- CuHgTeBr (Pmma): ML-r²SCAN+rVV10 hole eff. mass 1.07 mₑ
- Ca₄Er₆SeS₁₂ (I222): ML-r²SCAN+rVV10 hole eff. mass 0.99 mₑ
- Be2SiAg4GeSe8 (P21/m): ML-HSE06 with spin-orbit coupling where it matters, averaged at 300 K average effective mass of holes with the HSE06 hybrid functional 0.81 mₑ
- ordered Mg₀.₅Hg₀.₅Ni₃Cl₈ (R-3m): ML-r²SCAN+U+rVV10 hole eff. mass 3.5 mₑ
- In₅AlS₆ (P2₁/m): ML-DFT-r2SCAN hole eff. mass 0.72 mₑ
- CaLa₂SnO₆ (R3): ML-DFT-r2SCAN hole eff. mass 3.3 mₑ
- Ca₂AlN₃ (P-1): ML-DFT-r2SCAN hole eff. mass 1.47 mₑ
- K₃SbF₁₂ (P-1): ML-DFT-r2SCAN hole eff. mass 28.5 mₑ
- CuGeSe₂ (P-1): ML-DFT-r2SCAN hole eff. mass 0.90 mₑ
- Ca₈PtGe₁₅O₄₀ (C2): ML-DFT-r2SCAN hole eff. mass 11.3 mₑ
- Rb₂LaBiSe₄ (P2/m): ML-r²SCAN+rVV10 hole eff. mass 1.14 mₑ
- BaCaOTe (P63mc): ML-r²SCAN+rVV10 hole eff. mass 0.96 mₑ
- terlinguaite (Hg₂OCl): ML-r²SCAN+rVV10 hole eff. mass 1.36 mₑ
- ordered Ba₀.₅Ca₀.₅ZrO₃ (Ibam): ML-DFT-r2SCAN hole eff. mass 2.09 mₑ
- C₁₅H₁₀N₂OS (P-1): ML-r²SCAN+rVV10 hole eff. mass 7.2 mₑ
- Ti2Zn3Fe3Si4O18 (C2/c): ML-r²SCAN+U hole eff. mass 28.1 mₑ
- Ba5Hf4S13 (R-3m): ML-r²SCAN+rVV10 hole eff. mass 1.16 mₑ
- Cs₅Sr₃SbH₃Br₅ (I4₁32): ML-r²SCAN+rVV10 hole eff. mass 6.8 mₑ
- PbSbO₂I (Cmcm): ML-DFT-r2SCAN hole eff. mass 1.07 mₑ
- TlAgPaSe₃ (Cmcm): ML-r²SCAN+rVV10 hole eff. mass 18.6 mₑ
- As5H4SO3F4 (P-1): ML-r²SCAN+rVV10 hole eff. mass 2.96 mₑ
- La₂ZnPdO₆ (R-3): ML-DFT-r2SCAN hole eff. mass 1.85 mₑ
- Ho₂Be₂Ge₂WO₁₂ (C2): ML-r²SCAN+rVV10 hole eff. mass 5.1 mₑ
- Si26H10F2N4Se2 (P-1): ML-r²SCAN+rVV10 hole eff. mass 0.87 mₑ
- Cs₂SnF₄ (Cmcm): ML-DFT-r2SCAN hole eff. mass 0.92 mₑ
- Al₂MnO₄(SbO₄) (I-4m2): ML-r²SCAN+U hole eff. mass 3.5 mₑ
- Ba6Sn5TeS18 (P-3m1): ML-r²SCAN+rVV10 hole eff. mass 1.12 mₑ
- Bi₂NbO₄Cl₃ (P2₁/m): ML-r²SCAN+rVV10 hole eff. mass 1.98 mₑ
- BaOsF₆ (R-3m): ML-DFT-r2SCAN hole eff. mass 21.6 mₑ
- TbH₂Br (R-3m): ML-r²SCAN+rVV10 hole eff. mass 0.291 mₑ
- Na₃RhV₂O₈ (Pm): ML-DFT-r2SCAN hole eff. mass 3.4 mₑ
- NaPdOsF₆ (P4₂nm): ML-DFT-r2SCAN hole eff. mass 14.0 mₑ